For AsBr3F2, the room-temperature ML-estimated bulk modulus B is 7.3 gigapascals.
For Al$_3$Cu$_3$F$_{23}$Pd$_2$Rb$_4$, the room-temperature ML-estimated volume per atom V₀ is 14.11 Å³.